Estimated by a model fitted to DFT

crystal, theory, remark, work of separation per unit area [J m-2]
trigonal GeO2(01-11) with a B2 SmRh(111) overlayer, surrogate r2SCAN+rVV10, this method failed a lab check: work of separation, 3.46
P4/mmm NbRu(110) on Cmcm HfTe5(021), surrogate r2SCAN+rVV10, -, 2.19
trigonal SnSe2(0001) with a tetragonal NbP(101) overlayer, surrogate r2SCAN+rVV10, this method failed a lab check: work of separation, 1.97
cubic Mg2Sn(111) with a L12 ScRh3(111) overlayer, surrogate r2SCAN+rVV10, this method failed a lab check: work of separation, 2.19
cubic C(111) with a cubic LiZn(111) overlayer, surrogate r2SCAN+rVV10, this method failed a lab check: work of separation, 3.04
hexagonal LaZn5(10-10) with a CsCl-type TiRe(111) overlayer, surrogate r2SCAN+rVV10, -, 3.94
tetragonal Hf5Te4(100) with an orthorhombic Cu2SnTe3(010) overlayer, surrogate r2SCAN+rVV10, -, 0.6
C54 RuAl2(111) with an orthorhombic SrSn(001) overlayer, surrogate r2SCAN+rVV10, this method failed a lab check: work of separation, 1.55
layered perovskite Ca3Ti2O7(100) with a face-centered cubic Pt(110) overlayer, surrogate r2SCAN+rVV10, this method failed a lab check: work of separation, 1.56
tetragonal CaO2(001) with an orthorhombic NiGe(101) overlayer, surrogate r2SCAN+rVV10, this method failed a lab check: work of separation, 2.67
Pnma Ba3GeO(010) on Fm-3m RbCl(100), surrogate r2SCAN+rVV10, -, 0.38
R-3m LiCoO2(10-14) on Pm-3m PbTiO3(100), surrogate r2SCAN+rVV10, -, 2.4
rhombohedral LaCuO2(01-12) with a cubic TiW(100) [bcc (100)] overlayer, surrogate r2SCAN+rVV10, this method failed a lab check: work of separation, 2.14
tetragonal Sr3Ti2O7(001) with a cubic Mo3Ge(100) overlayer, surrogate r2SCAN+rVV10, this method failed a lab check: work of separation, 1.5
orthorhombic MgGeN2(010) with a cubic ZnS(100) overlayer, surrogate r2SCAN+rVV10, -, 1.7
Pm-3m LaPd3(111) on Pnna BiTaO4(100), surrogate r2SCAN+rVV10, this method failed a lab check: work of separation, 1.64
body-centered cubic Li(110) with a cubic AuZn(110) overlayer, surrogate r2SCAN+rVV10, -, 2.12
trigonal BaMg2P2(0001) with an α-Ga(001) overlayer, surrogate r2SCAN+rVV10, this method failed a lab check: work of separation, 1.27
triclinic HfZrO4(001) [baddeleyite (001)] with a body-centered cubic K(100) overlayer, surrogate r2SCAN+rVV10, this method failed a lab check: work of separation, 0.66
marcasite-type NiSb2(101) with a hexagonal NiSb(10-11) overlayer, surrogate r2SCAN+rVV10, -, 1.87
P63/mmc NiSb(10-11) on Fm-3m PbS(111), surrogate r2SCAN+rVV10, this method failed a lab check: work of separation, 0.93
face-centered cubic Au(100) with a monoclinic TiO(001) overlayer, surrogate r2SCAN+rVV10, -, 2.35
cubic RuGe(100) with a hexagonal Tc(0001) overlayer, surrogate r2SCAN+rVV10, this method failed a lab check: work of separation, 3.87
tetragonal Mo3B2(201) with a monoclinic TaSe3(001) overlayer, surrogate r2SCAN+rVV10, -, 1.79